Cd2Bi2O5 (P-1)
functional: ML-DD-RSH-CAM with spin-orbit coupling
estimated band gap: 3.9 eV

melt-quenched amorphous GeAsTeSe (atomic ratio Ge:As:Te:Se = 33:13:48:6)
functional: ML-r²SCAN+rVV10
remark: a learned potential made the glass
density: 5.2 g/cm³